Within ML-r²SCAN+rVV10, the Ca(001)/CuAl2-type Ta2Si(112) interface (remark: this method failed a lab check) is found to have a work of separation of 2.03 J/m².

Within ML-r²SCAN+rVV10, Sc(0001) on Nb-ended NbB2(0001) (aluminium diboride structure) (remark: this method failed a lab check) is found to have a work of separation of 3.94 J/m².

Within ML-r²SCAN+rVV10, the In(101)/TaN-terminated ε-Fe2N-type Ta2N(−12−11) interface (remark: this method failed a lab check) is found to have a work of separation of 2.31 J/m².

Fe(110) on PdSi(011) (MnP structure) was studied in ML-r²SCAN+rVV10 (remark: this method failed a lab check), where its work of separation equals 3.51 J/m².